# Estimates from a network trained on simulations for possibly hypothetical materials

CuAg5 [P4/nmm]; ML-r2SCAN meta-GGA; plasma frequency 8.58 eV
Pmc21 ScAlN2 (100) [wurtzite (11-20)] on I4/mmm Ca4P2O (001); ML-r2SCAN+rVV10 (remark: this method failed a lab check); work of separation 1.24 J/m²
AgMgInO3 [No. 8], (10-1) slab, from the bulk band edges; ML-r2SCAN+rVV10; ionization energy 5.26 eV
Cmcm NiB (010)/Pmn21 AgCu2PS4 (010) contact; ML-r2SCAN+rVV10 with HSE06 band edges (remark: this method failed a lab check); electron barrier 1.66 eV